Machine-learning estimates, not calculations

Compound	Space group	System	Method	Migration barrier [eV]
BeO	P6_3mc	diffusion of interstitial Mo, wurtzite, q = +2	ML-estimated r²SCAN	1.96
ZrO2	P2_1/c	diffusion of interstitial Pd, monoclinic, q = +1	surrogate HSE06	2.74
ZrN	Fm-3m	Ru migration by the vacancy mechanism, rock-salt, on N's site, paired with a vacancy of N	ML-predicted r²SCAN	4.31
GaSb	F-43m	diffusion of interstitial Pd, zinc-blende, q = 0	estimated HSE06	0.31
GaN	P6_3mc	diffusion of interstitial Cu, wurtzite, q = +2	ML-estimated HSE06	0.95
AlN	P63mc	As migration by the interstitial mechanism, wurtzite, charge +1	ML-predicted r²SCAN	1.33
GeO2	P3_121	diffusion of interstitial Br, α-quartz, q = +3	ML-estimated r²SCAN	1.2
InGaZnO4	P2/m	diffusion of interstitial S, ordered crystalline, q = -2	estimated HSE06	1.16
SnO	P4/nmm	diffusion of interstitial Pd, tetragonal, q = 0	estimated r²SCAN	0.72
ZnO	P6_3mc	vacancy-assisted diffusion of substitutional P on Zn sites, wurtzite, q = +1	estimated r²SCAN	2.88
SiC	P63mc	O migration by the vacancy mechanism, 4H, on Si's site, paired with a vacancy of Si, charge -2	ML-estimated r²SCAN	6.42
WSe2	P63/mmc	P migration by the interstitial mechanism, bulk 2H, charge +1	estimated HSE06	1.1
C	Fd-3m	W migration by the interstitial mechanism, diamond-cubic, charge +2	estimated HSE06	3.21
Y3Al5O12	Ia-3d	Ni migration by the interstitial mechanism, garnet, charge +3	ML-estimated HSE06	0.83
TiC	Fm-3m	vacancy-assisted diffusion of substitutional Se on Ti sites, rock-salt	ML-estimated r²SCAN	5.45
Si2N2O	Cmc21	Sn migration by the interstitial mechanism, orthorhombic, charge +2	ML-predicted r²SCAN	1.09